Estimated by a model fitted to DFT

Pm-3m YB6(110) on I-42d ZnGeAs2(101) by surrogate r2SCAN+rVV10 (remark: this method failed a lab check: work of separation) -> work of separation 1.4 J/m²